* TaNi4Si2 in Cmmm, No. 65: ML-r²SCAN spin polarisation of current 11 %
* La2Cu3Si in R-3m, No. 166: ML-r²SCAN spin polarisation of current -6 %
* LaMg3Ni4O12 in Im-3, No. 204: ML-r²SCAN+U spin polarisation of current 100 %
* MgCu5Ga7 in Imm2: ML-r²SCAN spin polarisation of current 12 %